* zirconium cobalt carbide Zr₃CoC in Cmcm, orthorhombic, (130) surface plane: ML-r2SCAN surface energy per unit area 1.83 J m-2
* amorphous Si38Fe29Ta26Y7 oxide: ML-HSE06 (remark: a learned potential made the glass) predicted band gap E_g including band-tail states 4.65 eV
* strontium silver zinc nitride Sr₆AgZn₂N in P2₁/c, monoclinic: ML-r2SCAN enthalpy of formation -0.29 eV per atom
* amorphous Si77Co23 oxynitride with 25% N: ML-r2SCAN+rVV10 (remark: a learned potential made the glass) modulus of elasticity in tension 102 GPa